Machine-learning estimates, not calculations

Calculations on the vanadium interstitial adjacent to substitutional W on the Hf site in monoclinic HfO2 with estimated DFT-HSE06 yield an Eb (W_{Hf}⁺ + vanadium_{i}⁺ -> (W_{Hf}-vanadium_{i})²⁺, energy cost of separating the pair) of 0.48 eV. With surrogate DFT-HSE06, we obtain for substitutional Ti on the Si site adjacent to substitutional Cl on the C site in 4H-SiC an Eb (Cl_{C}⁰ + Ti_{Si}⁰ -> (Cl_{C}-Ti_{Si})⁰, energy cost of separating the pair) of 1.44 eV.